Approximate values: calculated results with some random noise added.

The approximate r2SCAN result for the binding energy ((Li_Al-Y_Al)²⁺ formed from Li_Al⁺ + Y_Al⁺, energy released on pairing) of a Li substitutional on Al complexed with an Y substitutional on Al in 2H-AlN (remark: the host may rearrange around Li_Al–Y_Al(+2)) is 0.07 eV.
Approximate HSE06 binding energy (Fermi energy at mid-gap, energy released on pairing) for Sb on a lattice site complexed with Sb on a lattice site in diamond-cubic Ge (Fd-3m, cubic): about -0.33 eV.
Checked the approximate HSE06 binding energy (Fermi level at the host's own trapped hole's level, energy released on pairing) for a Sc substitutional on Hf complexed with a Si substitutional on Hf in polar orthorhombic HfO2 (Pca2_1, orthorhombic) (remark: the host may rearrange around Sc_Hf–Si_Hf(+2); the host may rearrange around Sc_Hf(+1)) and got about 0.28 eV.
Question: For a Zr substitutional on Si complexed with F at an interstitial site in α-quartz SiO2 (P3_221, trigonal) (remark: Zr_Si–F_i can rearrange into a lower defect; F_i can rearrange into a lower defect), what is the binding energy ((Zr_Si-F_i)⁰ formed from Zr_Si⁰ + F_i⁰, energy released on pairing) in approximate HSE06? Answer: 0.51 eV.
What does approximate HSE06 give for the binding energy (Fermi energy at the valence band edge, energy released on pairing) of the Mg vacancy complexed with the Mg vacancy in MgO (Fm-3m, cubic) (remark: the host may rearrange around v_Mg–v_Mg(+1); a lower state of v_Mg–v_Mg(+1) may be missing)? 0.8 eV.
With approximate HSE06, the binding energy ((N_O-Y_La)⁰ formed from N_O⁰ + Y_La⁰, energy released on pairing) for a N substitutional on O complexed with an Y substitutional on La in hexagonal La2O3 is 0.02 eV.
With the approximate HSE06 functional, the binding energy (Fermi level at the host's own trapped hole's level, energy released on pairing) for H at an interstitial site complexed with H at an interstitial site in HfZrO4 (Pc, monoclinic, ordered alloy phase) works out to 0.12 eV.
Approximate HSE06 puts the binding energy ((Cl_O-V_Cu)⁰ formed from Cl_O⁺ + V_Cu⁻, energy released on pairing) for a Cl substitutional on O complexed with the Cu vacancy in cuprite Cu2O at about 1.89 eV.
System: a Ge substitutional on Ga complexed with a Ge substitutional on Ga in wurtzite GaN (P6_3mc, hexagonal); functional: approximate HSE06; binding energy (Fermi energy at mid-gap, energy released on pairing): about -0.56 eV.
Entry for an In substitutional on Ga complexed with a Zn substitutional on Ga in beta-Ga2O3: approximate HSE06 binding energy ((In_Ga-Zn_Ga)⁺ formed from In_Ga⁰ + Zn_Ga⁺, energy released on pairing) = about -0.30 eV.
Entry for a C substitutional on Si complexed with the Si vacancy in α-quartz SiO2 (P3_221, trigonal) (remark: C_Si–v_Si(0) may not be converged; C_Si–v_Si can rearrange into a lower defect): approximate PBE0 binding energy ((C_Si-V_Si)⁰ formed from C_Si⁰ + V_Si⁰, energy released on pairing) = about 1.26 eV.
Using approximate HSE06, we find that the binding energy ((Sn_Ga-V_In)²⁻ formed from Sn_Ga⁺ + V_In³⁻, energy released on pairing) for a Sn substitutional on Ga complexed with the In vacancy in InGaZnO4 (P2/m, monoclinic, ordered alloy phase) (remark: Sn_Ga–v_In(-2) can rearrange into a lower defect; Sn_Ga–v_In can rearrange into a lower defect) is 1.03 eV.
Going by approximate r2SCAN, the binding energy ((Al_Zr-Mg_Hf)⁻ formed from Al_Zr⁰ + Mg_Hf⁻, energy released on pairing) for an Al substitutional on Zr complexed with a Mg substitutional on Hf in HfZrO4 (Pc, monoclinic, ordered alloy phase) (remark: the host may rearrange around Al_Zr–Mg_Hf(-1); Al_Zr–Mg_Hf can rearrange into a lower defect) should be 0.5 eV.
We report the approximate HSE06 binding energy (Fermi level at the host's own trapped hole's level, energy released on pairing) for S on O's site next to Zr on Ga's site in beta-Ga2O3 (C2/m) (remark: S_O–Zr_Ga(+5) may not be converged; the host may rearrange around S_O–Zr_Ga(+5); S_O(+4) may not be converged; the host may rearrange around S_O(+4)) as about -1.2 eV.
Estimated binding energy (Fermi energy at mid-gap, energy released on pairing) for a Mg substitutional on Zr complexed with the O vacancy in monoclinic ZrO2 (P2_1/c, monoclinic) (approximate HSE06): 1.55 eV.
Approximate HSE06 binding energy ((H_i-O_i)²⁺ formed from H_i⁺ + O_i⁺, energy released on pairing) for H at an interstitial site complexed with a native O interstitial in sapphire (Al2O3): about -0.4 eV.
Approximate r2SCAN puts the binding energy ((F_O-Y_Hf)⁰ formed from F_O⁺ + Y_Hf⁻, energy released on pairing) for F on O's site next to Y on Hf's site in HfSiO4 (I41/amd) at about 0.9 eV.
In the approximate r2SCAN description of an As substitutional on Si complexed with F at an interstitial site in zinc-blende SiGe (ordered alloy phase) (remark: F_i can rearrange into a lower defect), the binding energy ((As_Si-F_i)⁰ formed from As_Si⁺ + F_i⁻, energy released on pairing) is 0.8 eV.
